A fitted model's guesses for possibly hypothetical materials (not calculations).

According to ML-r2SCAN+rVV10, the (100) surface of IrAl [Pm-3m] has a work function of 4.33 eV. At the ML-DFT (r2SCAN) level, GeO<sub>6</sub>Te<sub>2</sub> [#15] shows a predicted band gap of 4.04 eV. According to ML-r2SCAN+U and HSE06, CuF<sub>8</sub>MnNa<sub>2</sub> [#8] has a static permittivity of 6.26. At the ML model of the study of a defect (r2SCAN+rVV10, against HSE06's band edges) level, the Na interstitial in CdCs<sub>2</sub>K<sub>4</sub>P<sub>2</sub>Te [#166] (remark: further charges may be stable) shows a defect's formation energy in mid-gap, under the growth that favours it of 0.40 eV. According to ML-DFT (r2SCAN), Cu at infinite dilution in face-centered cubic Ag has a heat of solution from its element of 0.42 eV. According to ML-DFT (r2SCAN), Zr3AlGa3 [Imm2] has a plasma frequency of 3.33 eV. According to ML-r2SCAN+rVV10, Se<sub>0.38</sub>As<sub>0.31</sub>Ta<sub>0.17</sub>Te<sub>0.14</sub> glass (remark: a learned potential made the glass) has a Young's modulus of 25.5 GPa. According to ML-DFT (r2SCAN), CaLaZn6Cu2 [P-42c] has a phonon-limited resistivity at 300 K of 34.2 μΩ cm. At the ML-r2SCAN+rVV10 level, Br<sub>5</sub>Rb<sub>4</sub>Tl [#79] shows a hole mass of 1.98 m_e. According to ML-r2SCAN with HSE06 band edges, a vacant Cu site in Cu<sub>2</sub>Ga<sub>2</sub>Se<sub>3</sub>Te [#5] (at the allowed chemical potentials that minimize its formation energy) (remark: further charges may be stable) has a formation energy with Fermi level in mid gap of -0.23 eV. According to ML-r2SCAN+rVV10 with HSE06 band edges, In on S's site in LuZn8Co15S32 [R3m] (remark: further charges may be stable) has a transition level above valence band (+1/0) of 1.17 eV. At the ML-DFT (r2SCAN) level, double perovskite LiO<sub>6</sub>OsPr<sub>2</sub> (at 300 kelvin) shows an isotopically pure lattice thermal conductivity of 3.6 W/(m K). At the ML-DFT (r2SCAN) level, FeGaMg<sub>4</sub>Rh<sub>2</sub> [#166] shows an energy of formation of -0.29 eV/atom. At the ML-DFT (r2SCAN) level, BaCa<sub>3</sub>Na<sub>3</sub> [#215] shows a predicted band gap of 0.00 eV. At the ML-r2SCAN with HSE06 band edges level, the Ni<sub>3</sub>Sn<sub>4</sub>/AlGaN<sub>2</sub>(0001) contact (remark: this method failed a lab check) shows an electron barrier of 1.71 eV. According to ML-DFT (r2SCAN), Mo3Ge on 3C-SiC(001) has an interface energy of 2.31 J/m². According to ML-HSE06+SOC, Cd<sub>0.875</sub>Mg<sub>0.125</sub>S/In<sub>0.75</sub>Al<sub>0.25</sub>As (substrate: Ge(110)) (remark: this method failed a lab check) has a hole barrier from the first layer into the second of -1.62 eV. According to ML-r2SCAN+rVV10, C10H8Dy2N4O14S [C2/c] (remark: 4f levels left out) has a predicted band gap of 3.52 eV. At the ML-r2SCAN with HSE06 band edges level, La on Sr's site in BaSr2O3 [P-3m1] (remark: further charges may be stable) shows a transition level above valence band (+1/0) of 4.11 eV. At the ML-r2SCAN+rVV10 level, AsCuLi<sub>2</sub> (110) [#216] shows an ionization energy of 3.11 eV. At the ML-DD-RSH-CAM level, an O-for-P substitution in As<sub>7</sub>In<sub>8</sub>P [#216] (remark: further charges may be stable) shows a transition level above valence band (+1/0) of 0.54 eV. According to ML-DFT (PBEsol), AgCrTe2 [P-3m1] has a phonon-limited resistivity at 300 K of 66 μΩ cm. According to ML-r2SCAN+rVV10, tetragonal SrNb<sub>4</sub>O<sub>6</sub>(001) on top of post-perovskite CaPtO<sub>3</sub>(010) (remark: this method failed a lab check) has a work of separation of 3.13 J/m². According to ML-r2SCAN+rVV10, the Co(0001)/B-terminated aluminium diboride-structured ScB<sub>2</sub>(11−21) interface (remark: this method failed a lab check) has a work of separation of 4.46 J/m².